| crystal | theory | remark | estimated Tauc gap [eV] |
|---|---|---|---|
| amorphous Si47B30P23 oxide | ML-r2SCAN with HSE06's shift | a learned potential made the glass; this method failed a lab check | 7.84 |
| a-Si28.5Al12.2O27.3N32 | ML-r2SCAN with HSE06's shift | a learned potential made the glass; this method failed a lab check | 5.10 |
| amorphous antimony-tellurium-sulfur (6 at.% Sb, 39 at.% Te and 55 at.% S) | ML-r2SCAN with HSE06's shift | a learned potential made the glass; this method failed a lab check | 0.87 |
| amorphous Si41Mo37Bi22 oxide | ML-r2SCAN with HSE06's shift | a learned potential made the glass; this method failed a lab check | 4.07 |
| a-Ga-Al-Si-O (cation ratio Ga:Al:Si = 58:22:20) | ML-r2SCAN with HSE06's shift | a learned potential made the glass; this method failed a lab check | 4.10 |
| amorphous Cr63In35N2 oxide | ML-r2SCAN with HSE06's shift | a learned potential made the glass; this method failed a lab check | 3.64 |
| amorphous Si71B23Sr6 oxide | ML-r2SCAN with HSE06's shift | a learned potential made the glass; this method failed a lab check | 7.44 |
| a-Al-Hf-Zr-O (cation ratio Al:Hf:Zr = 66:27:7) | ML-r2SCAN with HSE06's shift | a learned potential made the glass; this method failed a lab check | 5.71 |
| a-Al-Mg-Ti-O (cation ratio Al:Mg:Ti = 52:29:19) | ML-r2SCAN with HSE06's shift | a learned potential made the glass; this method failed a lab check | 4.52 |
| a-Si21.9Al17.2O43.9N17.1 | ML-r2SCAN with HSE06's shift | a learned potential made the glass; this method failed a lab check | 5.51 |
| amorphous Zr86Mg14 oxide | ML-r2SCAN with HSE06's shift | a learned potential made the glass; this method failed a lab check | 5.15 |
| amorphous Si73Al15B12 oxynitride with 32% N | ML-r2SCAN with HSE06's shift | a learned potential made the glass; this method failed a lab check | 5.54 |
| a-Al-Si-Hf-O (cation ratio Al:Si:Hf = 53:25:22) | ML-r2SCAN with HSE06's shift | a learned potential made the glass; this method failed a lab check | 6.04 |
| a-Ga28.6Y11.2Sr8.7O17.5N34 | ML-r2SCAN with HSE06's shift | a learned potential made the glass; this method failed a lab check | 2.80 |
| amorphous Te21In21S58 | ML-r2SCAN with HSE06's shift | a learned potential made the glass; this method failed a lab check | 1.20 |
| amorphous Hf54Mo46 oxynitride with 49% N | ML-r2SCAN with HSE06's shift | a learned potential made the glass; this method failed a lab check | 2.93 |
| a-Zr-Te-Bi-O (cation ratio Zr:Te:Bi = 45:35:20) | ML-r2SCAN with HSE06's shift | a learned potential made the glass; this method failed a lab check | 3.80 |
| a-Al26.1Si11.3B6.1O27.7N28.8 | ML-r2SCAN with HSE06's shift | a learned potential made the glass; this method failed a lab check | 4.83 |
| amorphous gallium-germanium-selenium (73 at.% Ga, 23 at.% Ge and 4 at.% Se) | ML-r2SCAN with HSE06's shift | a learned potential made the glass; this method failed a lab check | 0.73 |
| amorphous germanium-arsenic-sulfur (32 at.% Ge, 27 at.% As and 41 at.% S) | ML-r2SCAN with HSE06's shift | a learned potential made the glass; this method failed a lab check | 1.24 |
| a-(Bi0.53Y0.47)2O3 | ML-r2SCAN with HSE06's shift | a learned potential made the glass; this method failed a lab check | 3.32 |
| a-(Ca0.67Pb0.33)O | ML-r2SCAN with HSE06's shift | a learned potential made the glass; this method failed a lab check | 2.86 |
| amorphous Cu45Ta37Bi18 oxide | ML-r2SCAN with HSE06's shift | a learned potential made the glass; this method failed a lab check | 3.93 |
| a-Hf-Ti-La-O (cation ratio Hf:Ti:La = 75:16:9) | ML-r2SCAN with HSE06's shift | a learned potential made the glass; this method failed a lab check | 4.40 |
| a-Ta-Hf-Y-O (cation ratio Ta:Hf:Y = 38:38:24) | ML-r2SCAN with HSE06's shift | a learned potential made the glass; this method failed a lab check | 4.96 |
| a-La-Zr-O (cation ratio La:Zr = 56:44) | ML-r2SCAN with HSE06's shift | a learned potential made the glass; this method failed a lab check | 5.20 |
| amorphous Al89La11 oxide | ML-r2SCAN with HSE06's shift | a learned potential made the glass; this method failed a lab check | 6.29 |
| amorphous Y/Ge-doped B2O3 (12 cation % Y and 5 cation % Ge) | ML-r2SCAN with HSE06's shift | a learned potential made the glass; this method failed a lab check | 6.69 |
| amorphous arsenic-tellurium-selenium (8 at.% As, 21 at.% Te and 71 at.% Se) | ML-r2SCAN with HSE06's shift | a learned potential made the glass; this method failed a lab check | 1.02 |
| amorphous Si38B37Ba25 oxynitride with 27% N | ML-r2SCAN with HSE06's shift | a learned potential made the glass; this method failed a lab check | 5.08 |
| amorphous Zr66Nb18Te13Ta3 oxide | ML-r2SCAN with HSE06's shift | a learned potential made the glass; this method failed a lab check | 4.22 |
| a-La-Al-P-O (cation ratio La:Al:P = 69:24:7) | ML-r2SCAN with HSE06's shift | a learned potential made the glass; this method failed a lab check | 5.37 |